Estimates, from a fitted model

Slide 4: La2Mg3P2Sb2 at a glance
ML-estimated electron affinity: 3.4 eV
Properties of Cs<sub>3</sub>BaYb<sub>3</sub>S<sub>7</sub>
ML-estimated electron affinity: 3.2 electron volts